Estimates for ideal, clean interfaces

{"compound": "Li(110) on a trigonal GeO2(10-11) substrate", "method": "ML-estimated r²SCAN+rVV10", "remark": "this method failed a lab check: work of separation", "W_sep [J m⁻²]": 3.3}
{"compound": "La(001)–rock salt-type VN(110) interface", "method": "ML-estimated r²SCAN+rVV10", "remark": "this method has passed no lab check, and failed one on pairs that react", "W_sep [J m⁻²]": 3.04}